CrB-type TaB (111)/rhombohedral Sb (0001) stack | ML-r2SCAN+rVV10 | ΔΦ (TaB relative to Sb) 0.13 eV